# A fitted model's guesses for materials that may not exist

[ML-r2SCAN+U] Cr2Hg6Te3SeF12 [P212121], at 300 K: isotopically pure lattice thermal conductivity = 0.54 W m⁻¹ K⁻¹
[ML-DFT (r2SCAN)] KSrMg3B8BrO16 [P-1, no. 2], (1-10) surface plane: surface energy σ = 0.64 J m⁻²
[ML-DFT (r2SCAN)] BaSi15PdRu4 [Im-3], (100) surface: work function = 4.16 eV
[ML-DFT (r2SCAN)] amorphous Sn0.69Si0.25Ti0.06O2 (remark: a learned potential made the glass): total dielectric constant (electronic + ionic) = 11.8
[ML-hybrid DFT (HSE06)] Ca4HgO5 [I4, no. 79]: estimated energy gap = 2.88 eV
[ML-DFT (r2SCAN)] film of largely disordered AuTl on a-Al2O3 (remark: a learned potential made the glass): rigid work of separation = 0.38 J m⁻²
[ML-hybrid DFT (HSE06)] Hf2AuPd4P4 [Pm]: estimated energy gap = 0.00 eV
[ML-hybrid DFT (HSE06)] Ga2SiO5 [P-1], Ga on Si's site (remark: further charges may be stable): charge-state transition level (0/−) referenced to the VBM = 1.05 eV